# Output of a DFT surrogate (not simulated directly)

We ran ML-evGW0 on FrRb5Mg5F2Cl14 (I4mm) and found that its estimated band-gap energy is 8.29 eV.

When the Ni(La) alloy at 900 K is calculated with ML-r²SCAN, the grain-boundary segregation free energy ΔG<sub>seg</sub> is -2.18 eV.

We ran ML-r²SCAN on largely disordered Hf3Rh on amorphous HfSiO4 (remark: a learned potential made the glass) and found that its rigid work of separation is 3.30 J/m^2.

We ran ML-r²SCAN on monoclinic B2 Ba2 S6 Zn1 (C2/m, monoclinic) and found that its incompressibility is 38.9 GPa.

We ran ML-HSE on monoclinic B4 Ca1 Ni1 O8 (P2<sub>1</sub>/m, monoclinic) and found that its static dielectric constant κ is 9.2.

We ran ML-r²SCAN on CaAu2As (Fm-3m) and found that its ω<sub>p</sub> is 5.92 eV.

We ran ML-r²SCAN on tetragonal Ir1 Pt2 Si1 Sr1 (P4mm, tetragonal) and found that its ΔE<sub>f</sub> is -0.82 eV per atom.

We ran ML-r²SCAN on a (102) slab of tetragonal Au3 Cu26 Ga4 Ir3 Sc2 (P4/mmm, tetragonal) and found that its work function Φ is 4.52 eV.

We ran ML-r2SCAN with HSE06 band edges on Zn on Fe's site in FeSi4As4 (P1) (in the growth that favours it most) (remark: further charges may be stable) and found that its formation energy with the Fermi level at midgap is 1.16 eV.

When amorphous Al oxynitride with 24% N is calculated with ML-r2SCAN with HSE06's shift (remark: a learned potential made the glass; this method failed a lab check), the estimated E<sub>g</sub> (Tauc) is 4.65 eV.

We ran ML-r2SCAN with HSE06 band edges on the GaN(000-1)/Y<sub>5</sub>Si<sub>3</sub> interface (remark: this method failed a lab check) and found that its Schottky barrier Φ<sub>n</sub> is 0.75 eV.

When a (001) slab of monoclinic Fe1 K1 Mn3 O8 (Cm, monoclinic) is calculated with ML-r2SCAN+U, the E<sub>surf</sub> is 0.49 J/m^2.

When the (110) surface of La2AgIn (Fm-3m) is calculated with ML-DFT-LDA, the E<sub>surf</sub> is 0.93 J/m^2.

We ran ML-r²SCAN on a (221) slab of tetragonal Ag2 Ga1 U1 (P4/mmm, tetragonal) and found that its E<sub>surf</sub> is 1.21 J/m^2.

We ran ML-r2SCAN with HSE06's shift on a-Ge<sub>33</sub>Sb<sub>28</sub>Se<sub>12</sub>Te<sub>27</sub> (remark: a learned potential made the glass; this method failed a lab check) and found that its estimated E<sub>g</sub> (Tauc) is 0.39 eV.

We ran ML-r2SCAN+rVV10 with HSE06 band edges on cubic TiC(100)/orthorhombic Ca<sub>2</sub>SnO<sub>4</sub>(010) (remark: this method failed a lab check) and found that its Schottky barrier Φ<sub>n</sub> is 1.36 eV.

We ran ML-r²SCAN on a (101) slab of orthorhombic Ga5 Li1 Nb2 (Imm2, orthorhombic) and found that its r²SCAN adsorption energy of CH<sub>3</sub> is 0.23 eV.

When monoclinic Mo2 O7 Zn1 (P2<sub>1</sub>, monoclinic) is calculated with ML-r²SCAN, the clamped-ion dielectric permittivity ε(∞) is 3.13.

When a-Ga<sub>33</sub>As<sub>32</sub>Te<sub>18</sub>S<sub>17</sub> is calculated with ML-r2SCAN+rVV10 (remark: a learned potential made the glass), the Young's modulus E is 40.5 GPa.

When cubic Br2 Ca1 F4 Ho3 Pb2 (Fm-3m, cubic) is calculated with ML-r²SCAN, the incompressibility is 39.2 GPa.

We ran ML-HSE06 with spin–orbit coupling on an In<sub>0.5</sub>Al<sub>0.1875</sub>Ga<sub>0.3125</sub>As/Al<sub>0.75</sub>Ga<sub>0.25</sub>As<sub>0.6875</sub>Sb<sub>0.3125</sub> heterostructure, coherently strained to (001)-oriented In<sub>0.375</sub>Ga<sub>0.625</sub>As (remark: this method failed a lab check) and found that its valence band offset (In<sub>0.5</sub>Al<sub>0.1875</sub>Ga<sub>0.3125</sub>As relative to Al<sub>0.75</sub>Ga<sub>0.25</sub>As<sub>0.6875</sub>Sb<sub>0.3125</sub>) is -0.06 eV.

We ran ML-r2SCAN+rVV10 on tetragonal ordered BiOBr<sub>0.5</sub>I<sub>0.5</sub> (P4mm, tetragonal) and found that its ΔE<sub>f</sub> is -1.20 eV per atom.

When rhombohedral Ba6 Pt3 Ru13 Zr2 (R-3m, rhombohedral) is calculated with ML-r²SCAN, the incompressibility is 92 GPa.

When tetragonal Ba1 C1 Ru2 V2 (P4/mmm, tetragonal) is calculated with ML-r²SCAN, the ω<sub>p</sub> is 3.42 eV.